Properties predicted by machine learning for real and hypothetical materials

[ML-r2SCAN+rVV10] bilayer LaS2O5(OH) (remark: this method failed a lab check): work of separation = 0.356 J/m²
[ML-RPBE] trigonal Rh5Pt6Cu4(0001) (P3m1, no. 156): DFT-RPBE adsorption energy E_ads of H = -0.23 eV
[ML-r2SCAN+D3] amorphous Ga39Al9Te40S12 (remark: a learned potential made the glass): energy of formation = -0.44 eV per atom
[ML-r2SCAN and HSE06] tetragonal EuCuSeBr (P4/nmm, no. 129): high-frequency dielectric constant = 5.47